crystal  space group  theory  remark  result
Au(111)/spinel-type ZnGa2O4(001) interface  -  ML-r2SCAN+rVV10 with HSE06 band edges  -  electron barrier 1.74 eV
LiCa6ZrTaSi2O15  P-1, triclinic  ML-r2SCAN  -  hole mass 6.0 m_e
Al0.5Ga0.5As0.4375Sb0.5625/In0.3125Ga0.6875As0.9375Sb0.0625 on GaAs0.5Sb0.5(001)  -  ML-HSE06 with spin–orbit coupling  this method failed a lab check  hole barrier from the first layer into the second 0.12 eV
Ba3In2Bi4  C2/m, monoclinic  ML-r2SCAN  -  estimated band gap 0.00 eV
(201)-oriented RbRu3Ga2 surface  Pnma, orthorhombic  ML-r2SCAN  -  work function 2.92 eV
ZnZrV2O6  P1  ML-r2SCAN+U  -  shear modulus 73 GPa
Zn(0001)/1L MoSe2  -  ML-r2SCAN+rVV10 with HSE06 band edges  this method failed a lab check  electron barrier 0.57 eV
Ba2Y3In3S8  R-3m, rhombohedral  ML-HSE06  -  estimated band gap 1.41 eV